{"formula": "La5MgO16Pu3", "sg": "P-1", "xc": "ML-r2SCAN shifted to the HSE06 gap", "direct absorption at 589 nm [per μm]": 0.0}
{"formula": "Cs2F5Sb", "sg": "Cmcm", "xc": "ML-r2SCAN shifted to the HSE06 gap", "direct absorption at 589 nm [per μm]": 0.0}